None of the values below was calculated or measured; each is a machine-learned estimate of what the named method would yield. Some random noise has been added.

For reference, the ML-hybrid DFT (HSE06) binding energy (energy released on pairing) for neutral pair from neutral constituents for the Pt–Te complex (Pt_{i}–Te_{P}) in InP (indium phosphide) is 0.26 eV.
In the ML-hybrid DFT (HSE06) description of an O vacancy next to O-site Se in zircon-type ZrSiO₄, the pairing energy (neutral defects, positive means attraction) is 0.6 eV.
Estimated binding energy (positive means attraction) for neutral pair from neutral constituents for the N_i–C_O center in cubic scandium oxide (ML-hybrid DFT (HSE06)): 5.0 eV.
In this work, the binding energy (positive if they attract) (between neutral defects) for the hafnium self-interstitial next to a palladium interstitial in hafnon (hafnium orthosilicate) at the ML-hybrid DFT (HSE06) level is 2.7 eV.
